Estimated by a model fitted to DFT

Task: estimate the estimated r2SCAN+rVV10 result for Pm-3m NdHg(100) on P-62m Pd2Ge(10-10).
Answer: work per unit area to separate the interface into two free surfaces 3.25 J m-2

Q: What does estimated r2SCAN+rVV10 give for Pbca PdS2(001) on P21/c Ca3WO6(001)?
A: The work per unit area to separate the interface into two free surfaces is 0.74 J m-2.